These calculated values have been blurred a little, so none is exact

wurtzite beryllium oxide (P6_3mc, #186), vacancy-F pair (Va(O)–F(O)) by approximate HSE → pairing energy (EF at midgap, > 0 is attractive) -0.01 eV